Learned estimates of DFT results for known or invented materials.

amorphous Sb9Si14S72Te5 | ML-r²SCAN+D3 (remark: a learned potential made the glass) | ΔE_form: -0.26 eV/atom
amorphous Si65Ti35 oxynitride with 21% N | ML-DFT (r2SCAN) (remark: a learned potential made the glass) | ΔE_form: -2.49 eV/atom
glassy Se₀.₆₅Sb₀.₂₂S₀.₁₃ | ML-r²SCAN+D3 (remark: a learned potential made the glass) | ΔE_form: -0.04 eV/atom
amorphous Ge23As10Te67 | ML-r²SCAN+D3 (remark: a learned potential made the glass) | ΔE_form: 0.08 eV/atom
glassy silicon lanthanum oxynitride (Si₀.₉₆La₀.₀₄O₁.₅₆₆N₀.₂₇₆) | ML-DFT (r2SCAN) (remark: a learned potential made the glass) | ΔE_form: -2.60 eV/atom
glassy Sc₀.₄₁Si₀.₃₈Ti₀.₂₁O₁.₇₉ | ML-DFT (r2SCAN) (remark: a learned potential made the glass) | ΔE_form: -3.21 eV/atom
glassy Te₀.₅₁As₀.₂₈Se₀.₂₁ | ML-r²SCAN+D3 (remark: a learned potential made the glass) | ΔE_form: 0.08 eV/atom
amorphous S82Sc18 oxide | ML-DFT (r2SCAN) (remark: a learned potential made the glass) | ΔE_form: -2.32 eV/atom
amorphous Ga15Sb4Te68Se13 | ML-r²SCAN+D3 (remark: a learned potential made the glass) | ΔE_form: -0.09 eV/atom
glassy Al₀.₄₁Si₀.₃₉La₀.₂O₁.₇ | ML-DFT (r2SCAN) (remark: a learned potential made the glass) | ΔE_form: -3.18 eV/atom
glassy aluminum silicon titanium oxynitride (Al₀.₄₅Si₀.₄₃Ti₀.₁₂O₁.₃₈₁N₀.₂₆₃) | ML-DFT (r2SCAN) (remark: a learned potential made the glass) | ΔE_form: -2.69 eV/atom
amorphous Al49Sr24Si21Ti6 oxide | ML-DFT (r2SCAN) (remark: a learned potential made the glass) | ΔE_form: -3.17 eV/atom
glassy strontium magnesium oxynitride (Sr₀.₇₁Mg₀.₂₉O₀.₇₄N₀.₁₇₄) | ML-DFT (r2SCAN) (remark: a learned potential made the glass) | ΔE_form: -2.22 eV/atom
glassy Si₀.₃₉Ti₀.₃₂Mg₀.₂₉O₁.₇₁ | ML-DFT (r2SCAN) (remark: a learned potential made the glass) | ΔE_form: -2.98 eV/atom
amorphous Si29Sb20Se25Te26 | ML-r²SCAN+D3 (remark: a learned potential made the glass) | ΔE_form: -0.08 eV/atom
amorphous Ga11Te78Se11 | ML-r²SCAN+D3 (remark: a learned potential made the glass) | ΔE_form: -0.02 eV/atom
amorphous Si87Al13 oxynitride with 30% N | ML-DFT (r2SCAN) (remark: a learned potential made the glass) | ΔE_form: -2.27 eV/atom
amorphous Si50Al33Mg17 oxide | ML-DFT (r2SCAN) (remark: a learned potential made the glass) | ΔE_form: -2.98 eV/atom
glassy Ge₀.₃₉Se₀.₂₂Si₀.₁₇As₀.₁₂S₀.₁ | ML-r²SCAN+D3 (remark: a learned potential made the glass) | ΔE_form: -0.07 eV/atom
glassy S₀.₇₇Se₀.₁₁Si₀.₀₉As₀.₀₃ | ML-r²SCAN+D3 (remark: a learned potential made the glass) | ΔE_form: -0.11 eV/atom
melt-quenched amorphous Ge₄Si₁₁Te₆₉Se₁₆ | ML-r²SCAN+D3 (remark: a learned potential made the glass) | ΔE_form: 0.01 eV/atom
amorphous Ta46Si30Al18Sr6 oxide | ML-DFT (r2SCAN) (remark: a learned potential made the glass) | ΔE_form: -3.01 eV/atom
amorphous Si45Sb7Te37Se11 | ML-r²SCAN+D3 (remark: a learned potential made the glass) | ΔE_form: -0.03 eV/atom
glassy silicon strontium oxynitride (Sr/(Si+Sr) = 0.18, N/(N+O) = 0.18) | ML-DFT (r2SCAN) (remark: a learned potential made the glass) | ΔE_form: -2.61 eV/atom